Q: What does ML-r2SCAN with HSE06's shift give for amorphous Se-Te (40 at.% Te, balance Se) (remark: a learned potential made the glass; this method failed a lab check)?
A: The estimated Tauc gap is 0.83 eV.

Task: estimate the ML-r2SCAN result for an isolated La impurity in bcc Co.
Answer: heat of solution from its element 3.57 eV

Q: What does ML-PBEsol give for the (411) surface of Ca4CoPdSi2 [I4/mcm]?
A: The surface energy is 0.91 J/m2.

Task: estimate the ML-r2SCAN+rVV10 result for AgZn2AlSe4 (110) [I-42m].
Answer: surface energy 0.55 J/m2